Machine-learning estimates for materials that may not exist.

[ML-DFT-r2SCAN] melt-quenched amorphous SiO2-ZnO-Al2O3 (molar ratio 80.4:13.8:5.8) (remark: a learned potential made the glass): static dielectric constant = 4.8
[an ML model of a dielectric-dependent hybrid + spin-orbit coupling] β-Ga1.75In0.25O3/β-Ga0.75Al1.25O3 heterojunction, (−201) orientation, at the in-plane lattice constant of β-Ga2O3 (remark: this method failed a lab check): conduction band offset (β-Al1.25Ga0.75O3 relative to β-In0.25Ga1.75O3) = 1.1 eV
[ML-DFT-r2SCAN] MgCu in Pm-3m: predicted band gap = 0.0 eV
[ML-DFT-r2SCAN] AuIn5S8 in F-43m (remark: without LO-TO splitting): maximum zone-center phonon frequency (no LO-TO splitting) = 351 cm^-1
[ML-DFT-r2SCAN] Cr in P4132, dilute Al solute: enthalpy of solution from the pure element = -0.4 eV
[ML-r2SCAN+rVV10 with HSE06 band edges] BaO(110) with a Re(0001) overlayer: ΦBn = 0.3 eV
[an ML model of the study of adsorption in HSE06+D4 (starting from r2SCAN's structures)] Ni4PtAl3 in P4/mmm, (111) surface: energy of adsorption of nitrogen from D4-corrected HSE06 = -0.4 eV
[ML-DFT-HSE06] defect spinel Ti3Zn2O8, Zn-site Ba (BaZn) (remark: further charges may be stable): (+/0) charge transition level above the VBM = 1.0 eV
[ML-r2SCAN+rVV10] ordered Cd0.8Zn0.2Te in C2/m, #12: me* = 0.13 m₀
[ML-DFT-r2SCAN] Sm4Sr3O9 in R3, #146: shear modulus = 46 GPa
[ML-r2SCAN with HSE06 band edges] MgGeO3 in Cmcm, #63, O-site F (FO), at the defect's most favorable μ limit (remark: further charges may be stable): formation energy with the Fermi level at midgap = 0.1 eV
[ML-DFT-r2SCAN] SrK6Br2Cl6 in Fm-3m, #225: formation energy per atom = -2.3 eV/atom
[ML-DFT-r2SCAN] crystalline MgNb/HfSiO4 interface (remark: a learned potential made the glass): unrelaxed work of adhesion = 1.9 J m⁻²
[ML-r2SCAN+rVV10] CdAs2(110)/LiCl(100) interface, coincidence cell 2 (remark: this method failed a lab check): work of separation W_sep = 0.2 J m⁻²
[ML-DFT-r2SCAN] Li2P2S6 in C2/m: static dielectric constant = 8
[ML-r2SCAN+rVV10] Ga2O5Se in P21/c, #14: effective mass (holes) = 6 m₀